Estimated by a model fitted to DFT

Task: estimate the ML-predicted r2SCAN+rVV10 result for a niobium nitride (100) (Fm-3m)/MgSe2(110) (Pa-3) stack (remark: this method failed a lab check: work of separation).
Answer: interfacial work of separation 1.3 J/m^2

Q: What does ML-predicted r2SCAN+rVV10 give for a Ta3B2(110) (P4/mbm)/potassium aurate (001) (Pmmm) stack (remark: this method failed a lab check: work of separation)?
A: The interfacial work of separation is 0.4 J/m^2.

Task: estimate the ML-predicted r2SCAN+rVV10 result for a strontium sulfide (100) (Fm-3m)/zinc indium telluride (100) (I-4) stack.
Answer: interfacial work of separation 0.3 J/m^2

Q: What does ML-predicted r2SCAN+rVV10 give for the titanium aluminide (101)/niobium monoboride (111) interface (remark: this method has passed no lab check, and failed one on pairs that react)?
A: The interfacial work of separation is 4 J/m^2.

Q: What does ML-predicted r2SCAN+rVV10 give for P21/m HfSe3(001) on Fm-3m BaTe(100)?
A: The interfacial work of separation is 0.3 J/m^2.

Q: What does ML-predicted r2SCAN+rVV10 give for a zirconium silicate (100) (I4_1/amd)/RbLuS2(0001) (R-3m) stack?
A: The interfacial work of separation is 0.3 J/m^2.

Q: What does ML-predicted r2SCAN+rVV10 give for an YCu5(10-10) (P6/mmm)/boron nitride (0001) (P6_3/mmc) stack (remark: this method failed a lab check: work of separation)?
A: The interfacial work of separation is 0.4 J/m^2.

Task: estimate the ML-predicted r2SCAN+rVV10 result for a SrBi2O4(100) (C2/m)/ScNiSb(110) (F-43m) stack.
Answer: interfacial work of separation 1.1 J/m^2

Task: estimate the ML-predicted r2SCAN+rVV10 result for I4/mcm Cr5B3(001) on Fm-3m KF(100) (remark: this method failed a lab check: work of separation).
Answer: interfacial work of separation 0.4 J/m^2

Q: What does ML-predicted r2SCAN+rVV10 give for a Nb4AlC3(0001) (P6_3/mmc)/barium metaplumbate (110) (Imma) stack (remark: this method failed a lab check: work of separation)?
A: The interfacial work of separation is 4.2 J/m^2.

Q: What does ML-predicted r2SCAN+rVV10 give for the thallium(0001)/lithium niobate (11−20) interface (remark: this method failed a lab check: a work of adhesion's change between two substrates)?
A: The interfacial work of separation is 0.4 J/m^2.

Q: What does ML-predicted r2SCAN+rVV10 give for Cmcm TiSi2(010) on Pm-3m ScAl3(100)?
A: The interfacial work of separation is 2.9 J/m^2.

Q: What does ML-predicted r2SCAN+rVV10 give for a SrMg(110) (Pm-3m)/AlGaAs2(100) (P-4m2) [zincblende (110)] stack (remark: this method failed a lab check: work of separation)?
A: The interfacial work of separation is 1.8 J/m^2.

Q: What does ML-predicted r2SCAN+rVV10 give for the calcium(001)/magnesium carbonate (10−14) interface (remark: this method failed a lab check: a work of adhesion's change between two substrates)?
A: The interfacial work of separation is 0.7 J/m^2.

Q: What does ML-predicted r2SCAN+rVV10 give for a tantalum hemicarbide (0001) (P-3m1)/Zr5Ge3(0001) (P6_3/mcm) stack?
A: The interfacial work of separation is 4.2 J/m^2.

Q: What does ML-predicted r2SCAN+rVV10 give for a zirconium(10-10) (P6_3/mmc)/aluminum nitride (11-20) (P6_3mc) stack (remark: this method failed a lab check: work of separation)?
A: The interfacial work of separation is 2.8 J/m^2.